Estimates, from a fitted model

At 300 K, AgIn<sub>2</sub>LiTe<sub>4</sub> has an ML-estimated thermal conductivity κ of 1.00 W/(m K).

At 300 K, Ag5CsS3 has an ML-estimated thermal conductivity κ of 0.068 W/(m K).